# A fitted model's guesses for real and hypothetical materials (not calculations)

Hg0.3125Zn0.6875S0.3125Se0.6875/Si0.46875Ge0.4375Sn0.09375 on Ge(001) / ML-HSE06 + SOC (remark: this method failed a lab check) / VBM of Hg$_{0.3125}$Zn$_{0.6875}$S$_{0.3125}$Se$_{0.6875}$ relative to Si$_{0.46875}$Ge$_{0.4375}$Sn$_{0.09375}$: -0.9 eV
Li$_2$CrO$_4$ (space group Pmn2$_1$, No. 31) / ML-r²SCAN+rVV10 / estimated energy band gap: 3.1 eV
Sr$_2$Pt$_2$S$_6$ (space group P2$_1$/c, No. 14) / ML-DFT (r2SCAN) / ε$_∞$ (r2SCAN): 8
P4/nmm WO3(001) on P4mm PbTiO3(100) / ML-r²SCAN+rVV10 with HSE06 band edges / VBM of WO$_3$ relative to PbTiO$_3$: -2.0 eV
Tb$_2$Ge$_2$O$_5$S$_2$ (space group I4/mmm, No. 139) / ML-hybrid DFT (HSE06) / static relative permittivity: 13
YAlO$_3$(001) with an Al(001) overlayer / ML-r²SCAN+rVV10 with HSE06 band edges / Schottky barrier to the conduction band: 2.8 eV
monolayer PtTe2 on Os(0001) / ML-r²SCAN+rVV10 / work of separation without relaxation: 1.8 J/m^2
ZrHf$_4$Be$_5$ (space group P4/mmm, No. 123) / ML-DFT (r2SCAN) / shear modulus μ: 80 GPa
ScGaRh$_4$Zn$_2$ (space group P4/mmm, No. 123) / ML-DFT (r2SCAN) / estimated energy band gap: 0.0 eV
BaSiF$_6$ (space group R$\bar{3}$, No. 148) / ML-hybrid DFT (HSE06) / ion-clamped dielectric constant: 2.2
YHS (space group P6$_3$/mmc, No. 194) / ML-DFT (r2SCAN) / ε$_∞$ (r2SCAN): 6.8
Mg$_2$Sc$_2$PSe$_3$Cl$_9$ (space group P3m1, No. 156) / ML-r²SCAN+rVV10 / hole mass: 3 m0
LaAg2Zn (space group C2/c) / ML-DFT (r2SCAN) / bulk modulus B: 68 GPa
SrF$_2$(111) with a Co(0001) overlayer / ML-r²SCAN+rVV10 (remark: this method failed a lab check) / work of separation: 0.5 J/m^2
WMo2Se6 (space group P3m1), interstitial H / ML-hybrid DFT (HSE06) (remark: further charges may be stable) / (+1/0) level relative to the valence band maximum: 1.1 eV
Al$_4$In$_4$Te$_3$S$_3$ (space group Pnnm, No. 58) / ML-DFT (r2SCAN) / isotropic average of the lattice thermal conductivity tensor at 300 K without isotopic disorder (phonon Boltzmann equation, r2SCAN meta-GGA): 0.9 W/m·K
CaZn$_2$N$_2$H$_{10}$ (space group C2, No. 5) / ML-hybrid DFT (HSE06) / ion-clamped dielectric constant: 3.0
PtNiAs (space group I4/mmm), neutral Pt vacancy, Pt-rich / ML-DFT (r2SCAN) / energy of formation: 0.5 eV
K$_2$InAlTe$_4$ (space group I$\bar{4}$, No. 82) / ML-r²SCAN+rVV10 / conduction-band effective mass: 0.4 m0
Fe$_2$Ni$_2$Ir (space group I4/mmm, No. 139) / ML-r²SCAN, quasi-harmonic to first order / direction-averaged linear expansion coefficient α$_L$(300 K) computed with the r2SCAN functional: 10 ×10⁻⁶ K⁻¹
Bi2CuIrO6 (space group P-1) / ML-r²SCAN+U / estimated energy band gap: 0.2 eV
MgSb$_4$O$_7$ (space group P$\bar{3}$m1, No. 164) / ML-r²SCAN and r²SCAN+rVV10 / ion-clamped dielectric constant: 4.4
amorphous 41.8Al$_2$O$_3$·58.2TeO$_2$ / ML-DFT (r2SCAN) (remark: a learned potential made the glass) / dielectric constant κ (static): 12
Li$_3$ScAs$_2$(0001) (space group P$\bar{3}$m1, No. 164), from the bulk band edges / ML-hybrid DFT (HSE06) / IP: 2.8 eV
Gd$_2$YO$_3$BrF$_2$(0001) (space group P$\bar{3}$m1, No. 164) / ML-r²SCAN+rVV10 / IP: 7.5 eV
amorphous Co62B29Si9 / ML-DFT (r2SCAN) (remark: a learned potential made the glass) / mass density: 7.6 g/cc
TeO$_7$ (space group P2$_1$, No. 4) / ML-hybrid DFT (HSE06) / estimated energy band gap: 3.2 eV
amorphous 37.1In$_2$O$_3$·31.8SnO$_2$·14.4Ga$_2$O$_3$·16.7SiO$_2$ / ML-r²SCAN+rVV10 (remark: a learned potential made the glass) / formation energy relative to the pure elements: -2.0 eV atom⁻¹
Li$_3$AlAs$_2$ (space group Ibam, No. 72), S dopant on an As site (S$_\text{As}$), in the growth limit that most favours this defect / ML-r²SCAN with HSE06 band edges (remark: further charges may be stable) / midgap formation energy: 0.8 eV
Ba3Hf on amorphous SiO2 / ML-DFT (r2SCAN) (remark: a learned potential made the glass) / ideal work of separation with unrelaxed surfaces: 3.0 J/m^2
K$_3$ScBr$_6$ (space group P$\bar{3}$1c, No. 163) / ML-r²SCAN+rVV10 (remark: without LO-TO splitting) / highest-frequency Γ mode without LO–TO splitting: 256 cm-1
In0.125Ga0.875As0.5625P0.4375/In0.0625Al0.75Ga0.1875As on InP(001) / ML-HSE06 + SOC (remark: this method failed a lab check) / VBM of In$_{0.125}$Ga$_{0.875}$As$_{0.5625}$P$_{0.4375}$ relative to In$_{0.0625}$Al$_{0.75}$Ga$_{0.1875}$As: 0.3 eV